Estimates for ideal, clean interfaces

{"formula": "Cmcm ScGe(010) on P6/mmm Li3N(10-10)", "xc": "surrogate r²SCAN+rVV10", "remark": "this method failed a lab check: work of separation", "work of separation [J/m²]": 1.7}
{"formula": "Fm-3m RbH (110) with a C2/m AlNbO4 (110) overlayer", "xc": "surrogate r²SCAN+rVV10", "work of separation [J/m²]": 1.2}
{"formula": "P4_2/nmc HfO2 (100) with a Fm-3m PtIn2 (110) overlayer", "xc": "surrogate r²SCAN+rVV10", "remark": "this method failed a lab check: work of separation", "work of separation [J/m²]": 0.8}
{"formula": "Pm-3m PdCu3 (111) with a P-31c Ti6O (10-10) overlayer", "xc": "surrogate r²SCAN+rVV10", "work of separation [J/m²]": 3.6}
{"formula": "Fd-3m LiGa (111) with a Pa-3 PdAs2 (111) overlayer", "xc": "surrogate r²SCAN+rVV10", "work of separation [J/m²]": 2}
{"formula": "Pt3Sn (111)/BN (110) (zinc blende structure) stack", "xc": "surrogate r²SCAN+rVV10", "remark": "this method failed its lab check", "work of separation [J/m²]": 1}
{"formula": "Pm-3m SrZrO3 (110) with a Pm-3m ScPt (110) overlayer", "xc": "surrogate r²SCAN+rVV10", "remark": "this method failed a lab check: work of separation", "work of separation [J/m²]": 2}
{"formula": "P63/mmc Cd(0001) on Pm-3m YB6(110)", "xc": "surrogate r²SCAN+rVV10", "work of separation [J/m²]": 1.3}
{"formula": "Fm-3m KCl (100) with an I-42d CuAlS2 (110) overlayer", "xc": "surrogate r²SCAN+rVV10", "work of separation [J/m²]": 0.4}
{"formula": "P4_2/mnm MoO2 (100) with a Cmcm SrSn (010) overlayer", "xc": "surrogate r²SCAN+rVV10", "work of separation [J/m²]": 1.6}
{"formula": "P42/mnm RuO2(101) on P4/nmm ZrSiS(001)", "xc": "surrogate r²SCAN+rVV10", "work of separation [J/m²]": 0.7}
{"formula": "I4/mmm In(001) on Pcca BiGaO3(100)", "xc": "surrogate r²SCAN+rVV10", "remark": "this method failed a lab check: work of separation", "work of separation [J/m²]": 0.7}
{"formula": "R-3 BiI3 (0001) with a P-3m1 NiTe2 (0001) overlayer", "xc": "surrogate r²SCAN+rVV10", "remark": "this method failed a lab check: work of separation", "work of separation [J/m²]": 0.3}
{"formula": "Fm-3m SnTe (110) with a Fm-3m Au (100) overlayer", "xc": "surrogate r²SCAN+rVV10", "remark": "this method failed a lab check: work of separation", "work of separation [J/m²]": 1.2}
{"formula": "CuZn (110)/AlN (11−20) (wurtzite type) stack", "xc": "surrogate r²SCAN+rVV10", "remark": "this method failed its lab check", "work of separation [J/m²]": 1.6}
{"formula": "P4_2/nmc ZrO2 (001) with a P3_121 GeO2 (10-10) overlayer", "xc": "surrogate r²SCAN+rVV10", "work of separation [J/m²]": 2.1}
{"formula": "P6_3/mmc TlInS2 (0001) with an I4/mcm Hf2Si (001) overlayer", "xc": "surrogate r²SCAN+rVV10", "remark": "this method failed a lab check: work of separation", "work of separation [J/m²]": 0.9}
{"formula": "Ce(111) on PbO(001) (litharge structure)", "xc": "surrogate r²SCAN+rVV10", "remark": "this method failed a lab check: a work of adhesion's change between two substrates", "work of separation [J/m²]": 0.7}
{"formula": "Fmmm Rb2P3 (001) with a Pm-3m Mg3NF3 (100) overlayer", "xc": "surrogate r²SCAN+rVV10", "work of separation [J/m²]": 0.4}
{"formula": "Pb (001)/LiCl (001) (rock salt type) stack", "xc": "surrogate r²SCAN+rVV10", "remark": "this method failed a lab check: a work of adhesion's change between two substrates", "work of separation [J/m²]": 0.3}
{"formula": "Fm-3m Ir2P (100) with a Pm-3m Cu3Au (111) overlayer", "xc": "surrogate r²SCAN+rVV10", "work of separation [J/m²]": 3.8}
{"formula": "P6_3/mmc Pt2Si3 (0001) with a P6_3/mcm Sc5Si3 (0001) overlayer", "xc": "surrogate r²SCAN+rVV10", "work of separation [J/m²]": 3.2}
{"formula": "Pm-3m TmTl (110) with a R-3c Ni3C (11-23) overlayer", "xc": "surrogate r²SCAN+rVV10", "work of separation [J/m²]": 3.3}
{"formula": "I-42m NiSi3P4 (100) with a Pca2_1 ZrO2 (100) overlayer", "xc": "surrogate r²SCAN+rVV10", "work of separation [J/m²]": 1.1}